Provenance: each value below was estimated by a machine-learned model emulating the named method, and none was calculated or measured. Some random noise has been added.

For the Mn_Al substitutional defect and an empty Al lattice site side by side in LaAlO3, the surrogate HSE06 pair dissociation energy (energy needed to split the neutral pair into isolated neutral defects) is 1.1 eV.
Surrogate r2SCAN puts the relaxed work of separation for the CuAu(101)/Ti-ended TiB2(0001) (aluminium diboride structure) interface with C at 11.6 atoms per nm² (remark: not checked against measurements) at 1.3 J/m2.
The short answer is that the surrogate HSE06 binding energy for the 1NN complex of one Ni atom in an interstitial position with substitutional Te on the As site in AlAs (remark: all defects neutral) is 0.20 eV.
[surrogate HSE06] The neutral-pair binding energy (positive when the pair is more stable than its separate neutral parts) for the nearest-neighbour pair of a single Re atom replacing Ge and the B interstitial in germanium is 2.46 eV.
